Estimated by a model fitted to DFT

ML-r2SCAN+rVV10 run on Cmcm CaAg(001) on Cmc21 MoP2(010) finished: work of separation = 1.88 J/m²